Approximate values: calculated results with some random noise added.

In the approximate PBE0 description of the Ge_Al–Mg_Al pair in wurtzite AlN (#186), the trap level Et − Ev (0/−2) is 5.71 eV.
As for ZrB₁₂(100)/Ni₃S₂(213̄1), the work per unit area to separate the interface into two free surfaces with approximate r2SCAN+rVV10 comes out at about 2.0 J/m2.
The approximate r²SCAN result for the segregation energy E_seg from the InP interior of Mg in place of Al or In at the interface of In0.5Al0.5As on InP(001) (1.43×10¹⁴ per cm²) is about -0.12 eV.
The table lists the approximate r²SCAN lowest energy found relative to the nearest-neighbour configuration for defects 4.09 Å apart in charge state -4 for the C_O–Mg_Hf pair in HfO₄Zr (#7, compositionally ordered alloy) as -0.72 eV.
We consider the Hf_Ga–S_O pair in β-Ga₂O₃, for which the approximate HSE06 complex binding energy (neutral defects, energy cost of separating the pair) is -0.6 eV.
Q: What is the approximate r²SCAN highest transition-state energy among solute hops for diffusion of C-site Bi via C vacancies in C (#227, diamond-cubic, singly negative) (remark: r2SCAN's barrier changed by -0.99 eV from the smaller supercell to the larger, so it may not be converged in the cell's size)? A: about 10.16 eV.
For Fm-3m CrN(100) on F-43m SiGe(110), the work per unit area to separate the interface into two free surfaces at the approximate r2SCAN+rVV10 level of theory is 0.82 J/m2.
Note on the V_O–V_Sc pair in cubic O₃Sc₂ (remark: the host may rearrange around v_O–v_Sc(+2)): complex binding energy (V_O⁺² + V_Sc⁰ → (V_O–V_Sc)⁺², energy cost of separating the pair) with approximate PBE0 is about 1.50 eV.
Q: What is the approximate HSE06 trap depth Ec − Et (+2/+1) for F on O's site next to N on O's site in theta-Al2O3 (C2/m)? A: 5.76 eV.
[approximate r²SCAN] The ΔEm for migration in the (0 0 1) plane for diffusion of interstitial Au in Se₂W (#194, bulk 2H, singly positive) (remark: r2SCAN's barrier changed by -0.12 eV from the smaller supercell to the larger, so it may not be converged in the cell's size) is 0.5 eV.
When the fluorine interstitial at the interface between In₀.₂₅Ga₀.₇₅N and the GaN(0001) substrate (2.85×10¹⁴ cm⁻²) is treated with approximate HSE06, the energy change on moving from the main interface site to an interstitial site in the interface is about 0.08 eV.
Property: segregation energy per defect; system: the Σ17(410) Cu GB with S_i (site 1) + S_i (site 3); approximate r²SCAN value: about -1.36 eV.
